Estimates, from a fitted model

For each compound: ML-estimated fundamental band gap [electron-volts]; ML-estimated Young's modulus [GPa]
Ba<sub>2</sub>As<sub>1.6</sub>Sb<sub>0.4</sub>S<sub>5</sub>, 2.02 41
BaSb, 0.49 43
KGaS<sub>2</sub>, 3.65 37
Fe<sub>0.8</sub>B<sub>1.2</sub>O<sub>3</sub>, 2.61 240
AuSBr, 1.88 21
K<sub>2</sub>Nb<sub>4</sub>Se<sub>4</sub>O<sub>19</sub>, 3.61 70
Al0.42B0.6In1.96Ga1.02P4, 1.85 110
Li2Ce6Fe4P2O19, 2.24 140
Sr<sub>2</sub>ZnPtO<sub>6</sub>, 2.06 110
Cu<sub>0.75</sub>Ta<sub>0.25</sub>Te<sub>4</sub>, 0.32 42
Cu<sub>2</sub>PbO<sub>4</sub>, 1.17 110
LaMg<sub>3</sub>As<sub>3</sub>, 0.88 90
Cs<sub>3</sub>PtICl<sub>6</sub>, 1.92 16
Sn<sub>0.9</sub>Si<sub>0.1</sub>Te, 0.33 53
EuAlCuBi4O10, 2.11 100
Hf2CrSe4Cl27, 2.52 16
Co<sub>0.85</sub>Ni<sub>0.15</sub>I<sub>2</sub>O<sub>6</sub>, 3.42 50
ZnNi3Bi4S8, 0.56 67
Br2CeNa2O8, 3.27 51
Rb<sub>2</sub>WCl<sub>4.8</sub>Br<sub>1.2</sub>, 1.62 19
La2NiIrO6, 0.40 140
In<sub>1.5</sub>Ga<sub>0.5</sub>HgSe<sub>4</sub>, 1.56 45
H8AuCl5N4C5.99O0.01, 2.44 13
Tm2S0.85Se0.15O2, 4.13 170
Cs<sub>5</sub>TiF<sub>9</sub>, 5.72 28
Te0.9S0.1, 0.54 39
CdC<sub>2</sub>O<sub>2</sub>F<sub>2</sub>, 4.64 31
hexagonal W<sub>0.94</sub>Hf<sub>0.06</sub>S<sub>2</sub> (P6<sub>3</sub>/mmc), 2.02 100
Hg<sub>2</sub>N<sub>3</sub>Br, 2.49 41
Li<sub>6</sub>AsO<sub>5</sub>Cl, 5.75 80
HoP<sub>2</sub>Cu<sub>3</sub>Se<sub>4</sub>S, 1.59 66
Sm<sub>2</sub>TiMn<sub>0.8</sub>Ba<sub>0.2</sub>O<sub>6</sub>, 2.00 190